Estimates for ideal, clean interfaces

{"formula": "Re (0001)/TiO2 (101) (P4_2/mnm) junction", "xc": "ML-predicted r2SCAN+rVV10", "remark": "this method failed a lab check: work of separation", "work of separation (WoS) [J/m²]": 1.91}
{"formula": "YGe3 (001)/LaGa2 (10-11) junction", "xc": "ML-predicted r2SCAN+rVV10", "work of separation (WoS) [J/m²]": 1.7}
{"formula": "NbGe2 (10-11)/BiGaO3 (001) junction", "xc": "ML-predicted r2SCAN+rVV10", "remark": "this method failed a lab check: work of separation", "work of separation (WoS) [J/m²]": 1.22}
{"formula": "Fm-3m YB12(111) on P4/mbm Nb3Si2(110)", "xc": "ML-predicted r2SCAN+rVV10", "work of separation (WoS) [J/m²]": 5.1}
{"formula": "YH2 (111)/YMg (100) junction", "xc": "ML-predicted r2SCAN+rVV10", "work of separation (WoS) [J/m²]": 1.44}
{"formula": "AgCuS (100)/KYS2 (0001) junction", "xc": "ML-predicted r2SCAN+rVV10", "work of separation (WoS) [J/m²]": 0.58}
{"formula": "LaTe (100)/OsSi (100) junction", "xc": "ML-predicted r2SCAN+rVV10", "remark": "this method failed a lab check: work of separation", "work of separation (WoS) [J/m²]": 2.96}
{"formula": "Au (001) bonded to sinoite-type Si2N2O (010)", "xc": "ML-predicted r2SCAN+rVV10", "remark": "this method failed its lab check", "interfacial cleavage energy [J/m²]": 1.34}